Calculated results with some random noise added

approximate HSE06 gives the Sr-on-Hf substitution and the V_O defect on neighbouring sites in monoclinic HfO2 in P21/c a E(0/-1) − E_VBM of 4.51 eV.